Machine-learning estimates, not calculations

formula; symmetry; system; theory; result
BN; F-43m; complex of the Zn_B substitutional defect and interstitial Cr at nearest-neighbour separation; estimated HSE06; binding energy in the neutral charge state 4.99 eV
Hf0.5Zr0.5O2 in hafnia's polar orthorhombic form, with Hf and Zr in alternate (001) planes; -; Y on Zr's site next to a vacancy of Zr; estimated HSE06; binding energy of the pair in charge state -1 0.38 eV
α-Al2O3; -; La at a site normally held by Al adjacent to W at a site normally held by Al; ML-HSE06; neutral binding energy 0.29 eV
beta-Si3N4; -; substitutional Te on the N site with Cd occupying one Si site as its nearest neighbour; ML-estimated HSE06; energy lowering upon pairing, Cd_Si(0) + Te_N(+2) → Cd_Si–Te_N(+2) 3.07 eV
monoclinic HfO2; -; Lu substituting for Hf next to a single Si atom replacing O; ML-predicted HSE06; binding energy when E_F lies at the host's own trapped hole's level 1.18 eV
α-quartz SiO2; -; V_O defect paired with interstitial F at nearest-neighbour distance; ML-HSE06; Fermi-level-dependent binding energy at the conduction band's bottom 0.45 eV
monoclinic ZrO2; -; nearest-neighbor pair of an O_i interstitial and substitutional Y on the Zr sublattice; ML-estimated HSE06; fixed-charge binding energy (q = -1) 0.28 eV
germanium; -; extra Li atom between lattice sites adjacent to substitutional Bi on the Ge site; surrogate HSE06; binding energy (positive if they attract) (Bi_Ge(+1) + Li_i(+1) → Bi_Ge–Li_i(+2)) -0.28 eV
bixbyite Y2O3; -; first-neighbour pair formed by an interstitial Fe atom and the Mn interstitial; ML-estimated HSE06; binding energy (positive if they attract) (Fe_i(+2) + Mn_i(+3) → Fe_i–Mn_i(+5)) -1.32 eV
CuAu-I ordered InGaAs2; P-4m2; F on As's site next to interstitial N, an ordered alloy; surrogate HSE06; E_B (neutral) 1.95 eV
β-SiC; -; S at a site normally held by C as a nearest neighbour of a single Br atom replacing Si; estimated HSE06; stabilization energy of the pair in Br_Si(0) + S_C(+2) + 2 e⁻ → Br_Si–S_C(0) 1.66 eV
wurtzite GaN; -; substitutional C on the N site adjacent to Sr occupying one Ga site; ML-predicted HSE06; charge-neutral pair binding energy 0.84 eV